ML estimates (not simulated directly)

## ThO₂(110)/rhombohedral Al₂O₃(112̄3), coincidence cell 2
ML-r2SCAN+rVV10 with HSE06 band edges results
CBO (film relative to the substrate): -2.08 eV

## TbAgSePo (space group Cmm2)
ML-DFT-r2SCAN results
C33: 82 GPa

## AlCr (space group Pm3̄m)
ML-DFT-r2SCAN results
spin polarization at the Fermi level: -24 %

## Ho₂IrCu (space group P2₁/m)
ML-DFT-r2SCAN results
volume-specific absorption cross-section σ_abs/V of a small sphere in H₂O (400–700 nm): 16.0 μm²/μm³